Estimates, from a fitted model

Columns: ML-estimated refractive index; ML-estimated isotropic shear modulus [GPa]; ML-estimated Young modulus [gigapascals]; ML-estimated highest phonon frequency [cm-1]; ML-estimated Debye θ [kelvins]
Fe0.35Zn0.35Co0.2Mn0.1O2H2 1.8, 30.3, 77, 2970, 445
cubic N2H8PdI6 (Fm-3m) 2.3, 5.9, 15, 2308, 142
monoclinic TaGd2LiO6 (P2_1/c) 2.1, 68, 170, 756, 399
Ba0.9Sr0.1Mg2V2O8 1.9, 48.3, 120, 943, 466
Ru2Ca3H12O12 1.8, 29.3, 77, 3209, 443
Eu1.7Ga0.3O3 2.1, 57, 150, 601, 367
TiKPrO4 2.1, 58, 150, 763, 452
CaSnAl2O6 1.8, 82, 210, 824, 603
Nb0.5Ta0.5BO4 2.2, 154, 390, 1071, 722
Tm2GeN2O2 2.1, 60, 160, 878, 379
Li2Tb2GeO2 (P-3m1) 3.2, 61, 140, 518, 407
Yb4Ge3O12 1.9, 61, 170, 840, 421
Cu2CdI4 2.3, 9.5, 25, 158, 129
As2Se3O12 1.8, 27.3, 69, 941, 328
Ba2NiP2Li4O10 1.7, 44.6, 110, 1095, 458
hexagonal ZnCaCO3F2 (P6_3/m) 1.6, 34.9, 90, 1500, 426
orthorhombic PtBr4 (Fdd2) 2.5, 8.4, 22, 253, 126
Sr6Fe3N7Br 2.6, 34.4, 90, 792, 328
Eu4RbB3N6 2.3, 35.8, 90, 1248, 306
SrCr0.6675Sc0.2225F4 1.5, 30.0, 75, 532, 371
CrHg2H6Cl2 2.0, 8.2, 21, 1920, 162
CaTi2B2O8 2.0, 60, 160, 1246, 592
Cu3HfS4 2.5, 25.8, 66, 376, 260
CuK2F4H4O2 1.4, 14.5, 38, 2351, 326